Formula; Space group; Theory; Predicted band gap [eV]
KRbTeF6; P312, no. 149; ML-r2SCAN+rVV10; 4.53